N in Al at 850 K by ML-DFT (r2SCAN) -> free energy of segregation to grain boundaries -0.32 eV
body-centered cubic Nb, single tin impurity atom by ML-DFT (r2SCAN) -> heat of solution from its element -0.80 eV
a-Zr20.1Bi11.2Pb5.9O62.8 by ML-DFT (r2SCAN) (remark: a learned potential made the glass) -> static dielectric constant 24.0
V2TiSn (1 1 2) in I4/mmm by ML-DFT-PBEsol -> surface energy 1.87 J/m2